Estimates, from a fitted model

Columns: ML-estimated thermal conductivity λ [W/(cm K)]; ML-estimated polycrystalline bulk modulus [GPa]; ML-estimated formation energy [eV/atom]
TmTeNi, 0.064, 71, -0.9
Ca4SnAu6F30, 0.0117, 19, -2.2
Ag3AsN4, 0.0228, 100, 0.48
ErRhO3, 0.0459, 200, -2.5
Cu0.75Ag0.18Tl0.02InTe2, 0.0176, 40, -0.32
KLaSi2O6, 0.0193, 66, -3.3
DyZnSO, 0.0278, 100, -2.4
Er2O21Si6Tm2Yb2, 0.0406, 150, -3.5
GdCuMoO (space group P4/nmm), 0.106, 130, -1.3
CaPr2O4, 0.0211, 110, -3.6
YSbS2O, 0.0210, 61, -1.8
Lu2Si2Se7, 0.0175, 44, -1.2
VGeSe3, 0.0276, 43, -0.63
Ba3InSb3, 0.0077, 30, -1.0
Sr2Fe2As, 0.0200, 47, -0.45
Cu3NbS3.86Se0.14, 0.0364, 43, -0.71